Surrogate-model predictions for possibly hypothetical materials (not first-principles results).

At the ML-DFT-r2SCAN level, Zr4FeIr3 (P4/mmm) shows a plasma frequency of 4.70 eV.